These calculated values have been blurred a little, so none is exact.

The strongest segregation energy for Ni alloyed with Be (T = 500 K), according to approximate r2SCAN, is about -0.32 eV.
As for Ta alloyed with Au (T = 650 K), the strongest segregation energy with approximate r2SCAN comes out at -0.74 eV.
System: Al alloyed with C (T = 850 K); functional: approximate r2SCAN; strongest segregation energy: about -0.7 eV.
With the approximate r2SCAN functional, the strongest segregation energy for Ni alloyed with Cu (T = 600 K) works out to -0.16 eV.
For a system consisting of Cu alloyed with Nb (T = 500 K), the approximate r2SCAN strongest segregation energy is -0.92 eV.
The approximate r2SCAN prediction for the strongest segregation energy of Sb in Au at 600 K is -0.4 eV.
What does approximate r2SCAN give for the strongest segregation energy of Cu alloyed with Nb (T = 500 K)? -1.00 eV.
For vanadium in W at 850 K, we find the approximate r2SCAN strongest segregation energy to be about 0.13 eV.
Our approximate r2SCAN estimate of the strongest segregation energy for Ga solute in hcp Co at 750 K is about -0.41 eV.
According to approximate r2SCAN, the strongest segregation energy for Cu alloyed with Bi (T = 600 K) equals -1.42 eV.
If you need the strongest segregation energy for W alloyed with Tc (T = 400 K), approximate r2SCAN gives about -0.7 eV.
Approximate r2SCAN strongest segregation energy for W alloyed with In (T = 750 K): -1.71 eV.
For W alloyed with Pt (T = 800 K), the strongest segregation energy at the approximate r2SCAN level of theory is -2.34 eV.
The approximate r2SCAN value of the strongest segregation energy for W alloyed with Br (T = 900 K) is -3.26 eV.
The strongest segregation energy obtained with approximate r2SCAN for Sn in Ir at 800 K is -1.22 eV.
